Machine-learning estimates, not calculations

wurtzite ZnO, single Li interstitial and the F-on-O substitution on neighbouring sites | ML-predicted HSE06 | energy lowering upon pairing, F_O(+1) + Li_i(+1) → F_O–Li_i(+2): -0.54 eV
cubic BAs (F-43m), nearest-neighbour configuration of Al occupying one B site and one Mn atom in place of a host B atom | ML-predicted HSE06 | complex binding energy with E_F at the conduction band's bottom: 0.01 eV
wurtzite GaN (P63mc), As on Ga's site next to Fe on Ga's site | ML-HSE06 | E_B (neutral): 0.44 eV
α-quartz SiO2 (P3221), Lu_Si substitutional defect immediately neighbouring substitutional Ga on the Si site | ML-estimated HSE06 | binding energy associated with Ga_Si(0) + Lu_Si(+1) → Ga_Si–Lu_Si(+1): 1.13 eV
hexagonal La2O3, O replacing a La atom beside substitutional Na on the La sublattice | ML-HSE06 (remark: shallow levels aren't counted) | +1/-1 level, VBM-referenced: 1.24 eV
fluorite CaF2, Ta interstitial with charge +5 | ML-r2SCAN | hopping barrier for long-range diffusion: 2.95 eV
4H-SiC, Mg on Si's site next to Y on Si's site | ML-HSE06 | binding energy (positive if they attract) (between neutral defects): 0.45 eV
Si (Fd-3m), Cu_i [+2], diamond-cubic | surrogate r2SCAN | diffusion barrier: 0.24 eV